Estimates for ideal, clean interfaces

{"formula": "CuS (0001) [P63/mmc] on top of Pd2B (110) [Pnnm]", "xc": "ML-estimated r²SCAN+rVV10", "work of separation [J/m²]": 1.65}